Estimated by a model fitted to DFT

Compound & Space group & System & Functional & Remark & Result \\
\hline
A-type La2O3 & - & Cd_La substitution paired with a Cl_i interstitial & surrogate HSE06 & shallow levels aren't counted & transition level above valence band (0/-1) 2.65 eV \\
baddeleyite (ZrO2) & - & Mo_Zr-Nb_Zr pair & ML-estimated HSE06 & - & fixed-charge binding energy for Mo_Zr(0) + Nb_Zr(+1) → Mo_Zr–Nb_Zr(+1) 0.06 eV \\
bulk 2H-WS2 & - & Si at a site normally held by W and substitutional Ta on the W site on neighbouring sites & ML-predicted HSE06 & shallow levels aren't counted & (-1/-2) level measured from the valence band maximum 0.81 eV \\
zinc-blende InP & - & interstitial Ti atoms [0] & ML-predicted r2SCAN & - & rate-limiting migration barrier 1.17 eV \\
SiC & F-43m & +2 state of diffusing Mo interstitials, 3C & ML-r2SCAN & - & migration barrier 2.49 eV \\
sapphire (Al2O3) & - & Ca on the Al sublattice adjacent to the Si_O substitutional defect & ML-estimated HSE06 & shallow levels aren't counted & -1/-2 level relative to the VBM 4.92 eV \\
zinc-blende GaAs & - & nearest-neighbour pair of one Cl atom in place of a host As atom and substitutional As on the Ga site & ML-predicted HSE06 & shallow levels aren't counted & +1/0 charge-state transition energy above the VBM 0.92 eV \\
Ge-I & - & Se substituting for Ge paired with one Sb atom in place of a host Ge atom at nearest-neighbour distance & estimated HSE06 & - & pair binding energy (Sb_Ge(+1) + Se_Ge(+2) + 2 e⁻ → Sb_Ge–Se_Ge(+1)) 0.34 eV \\
wurtzite BeO & - & Ge_Be-Cu_i complex & ML-predicted HSE06 & - & binding energy (positive if they attract) (Ge_Be(-1) + Cu_i(-1) → Ge_Be–Cu_i(-2)) 2.07 eV \\
Rh & Fm-3m & F hopping via vacancies, fcc, on Rh's site, paired with a vacancy of Rh & ML-estimated r2SCAN & - & migration enthalpy 0.98 eV \\
Cu2O & Pn-3m & first-neighbour pair formed by substitutional F on the O site and the V_O defect & estimated HSE06 & - & binding energy (positive if they attract) (between neutral defects) -0.07 eV \\
wurtzite ZnO & P63mc & nearest-neighbor pair of an extra, interstitial Zn atom and Sc in place of one Zn atom & ML-estimated HSE06 & - & binding energy (positive if they attract) (Sc_Zn(+1) + Zn_i(+2) + 2 e⁻ → Sc_Zn–Zn_i(+1)) -0.26 eV \\